Machine-learning estimates, not calculations

| Formula | System | Method | Remark | Result |
|---|---|---|---|---|
| cubic BAs | Mg on B's site next to Mo on B's site | ML-predicted HSE06 | shallow levels aren't counted | transition level above valence band (0/-1) 1.49 eV |
| crystalline InGaZnO4, with Ga and Zn ordered in rows | Li_Zn-Se_O pair | ML-predicted HSE06 | shallow levels aren't counted | ε(0/-1) − E_V 1.62 eV |